Compound	Theory	Remark	Mass per unit volume [g cm⁻³]
amorphous gallium-antimony-selenium (25 at.% Ga, 21 at.% Sb and 54 at.% Se)	ML-r2SCAN+rVV10	a learned potential made the glass	5.05
a-Hf-Ti-La-Al-O (cation ratio Hf:Ti:La:Al = 32:27:26:15)	ML-r2SCAN+rVV10	a learned potential made the glass	6.34
amorphous Ge13Sb11Ti76	ML-r2SCAN+rVV10	a learned potential made the glass	5.13
a-Y₂₁.₂Zr₂₀.₄O₃₀.₄N₂₈.₁	ML-r2SCAN+rVV10	a learned potential made the glass	5.26
a-La-Ta-Te-O (cation ratio La:Ta:Te = 50:37:13)	ML-r2SCAN+rVV10	a learned potential made the glass	6.84
amorphous Zr86Hf8Zn6 oxide	ML-r2SCAN+rVV10	a learned potential made the glass	5.88
amorphous Sr-doped SiO₂ (12 cation % Sr)	ML-r2SCAN+rVV10	a learned potential made the glass	2.55
a-(Al₀.₆₆B₀.₃₄)₂O₃	ML-r2SCAN+rVV10	a learned potential made the glass	2.78
amorphous Ga/Zr-doped TiO₂ (12 cation % Ga and 11 cation % Zr)	ML-r2SCAN+rVV10	a learned potential made the glass	4.25
a-Hf₂₉.₂Lu₅.₆O₆₁.₉N₃.₃	ML-r2SCAN+rVV10	a learned potential made the glass	9.56
a-Si₂₃.₆B₁₅.₇O₄₀.₇N₂₀	ML-r2SCAN+rVV10	a learned potential made the glass	2.26
iron-cobalt-zirconium-nickel amorphous alloy (50 at.% Fe, 30 at.% Co, 17 at.% Zr and 3 at.% Ni)	ML-r²SCAN	a learned potential made the glass	7.81
a-Zr₃₅.₇La₄O₂₆.₆N₃₃.₈	ML-r2SCAN+rVV10	a learned potential made the glass	5.64
amorphous gallium-germanium-tellurium (6 at.% Ga, 5 at.% Ge and 89 at.% Te)	ML-r2SCAN+rVV10	a learned potential made the glass	5.61
amorphous Al48Si32Nb20 oxide	ML-r2SCAN+rVV10	a learned potential made the glass	3.14
amorphous gallium-tellurium-sulfur (12 at.% Ga, 79 at.% Te and 9 at.% S)	ML-r2SCAN+rVV10	a learned potential made the glass	5.41
iron-tantalum-boron amorphous alloy (59 at.% Fe, 16 at.% Ta and 25 at.% B)	ML-r²SCAN	a learned potential made the glass	9.67
titanium-indium-boron amorphous alloy (68 at.% Ti, 24 at.% In and 8 at.% B)	ML-r²SCAN	a learned potential made the glass	5.47
hafnium-germanium amorphous alloy (77 at.% Hf and 23 at.% Ge)	ML-r2SCAN+rVV10	a learned potential made the glass	12.84
a-Ge-Pb-Ti-Mg-O (cation ratio Ge:Pb:Ti:Mg = 39:24:24:13)	ML-r2SCAN+rVV10	a learned potential made the glass	5.24
iron-cobalt-strontium amorphous alloy (45 at.% Fe, 38 at.% Co and 17 at.% Sr)	ML-r²SCAN	a learned potential made the glass	6.29
a-Ge-Ga-Hf-O (cation ratio Ge:Ga:Hf = 44:34:22)	ML-r2SCAN+rVV10	a learned potential made the glass	5.64
amorphous Mg63Al37 oxynitride with 25% N	ML-r2SCAN+rVV10	a learned potential made the glass	2.94
amorphous Ta38Y24Zr23Ge15 oxide	ML-r2SCAN+rVV10	a learned potential made the glass	6.37